ML estimates.

Q: What does ML-r²SCAN give for amorphous Si0.51Ga0.26Sn0.23O1.87 (remark: a learned potential made the glass)?
A: The DC dielectric constant is 7.13.

Q: What does ML-r²SCAN give for amorphous Ge0.35Hf0.34Si0.24Sc0.07O1.965 (remark: a learned potential made the glass)?
A: The DC dielectric constant is 9.5.

Task: estimate the ML-r²SCAN result for amorphous B oxynitride with 50% N (remark: a learned potential made the glass).
Answer: DC dielectric constant 4.66

Q: What does ML-r²SCAN give for amorphous Al0.36Si0.32Zr0.32O1.82 (remark: a learned potential made the glass)?
A: The DC dielectric constant is 10.2.

Q: What does ML-r²SCAN give for amorphous Zr0.91In0.05Ge0.04O1.975 (remark: a learned potential made the glass)?
A: The DC dielectric constant is 23.0.

Task: estimate the ML-r²SCAN result for amorphous Zr0.67Sn0.33O2 (remark: a learned potential made the glass).
Answer: DC dielectric constant 19.8

Q: What does ML-r²SCAN give for amorphous As67S13Sb10Se10 (remark: a learned potential made the glass)?
A: The DC dielectric constant is 17.4.

Task: estimate the ML-r²SCAN result for amorphous Sb0.75H0.25 (2.191 g/cm3) (remark: a learned potential made the glass).
Answer: DC dielectric constant 24.7

Task: estimate the ML-r²SCAN result for amorphous Bi0.77Nb0.18Ti0.05O1.705 (remark: a learned potential made the glass).
Answer: DC dielectric constant 29.1

Q: What does ML-r²SCAN give for amorphous Ga12Sb23Te65 (remark: a learned potential made the glass)?
A: The DC dielectric constant is 34.5.

Task: estimate the ML-r²SCAN result for amorphous Zn57Sb20Ga18Sn5 oxide (remark: a learned potential made the glass).
Answer: DC dielectric constant 13.6

Task: estimate the ML-r²SCAN result for amorphous WO3 (remark: a learned potential made the glass).
Answer: DC dielectric constant 12.6

Task: estimate the ML-r²SCAN result for amorphous Ag47Ge23S30 (remark: a learned potential made the glass).
Answer: DC dielectric constant 20.8

Q: What does ML-r²SCAN give for amorphous Zr0.38La0.34Ti0.28O1.83 (remark: a learned potential made the glass)?
A: The DC dielectric constant is 24.5.

Task: estimate the ML-r²SCAN result for amorphous Se38Si27Ta13Te22 (remark: a learned potential made the glass).
Answer: DC dielectric constant 9.9

Q: What does ML-r²SCAN give for amorphous Sc0.54Zr0.31Y0.15O1.655 (remark: a learned potential made the glass)?
A: The DC dielectric constant is 21.5.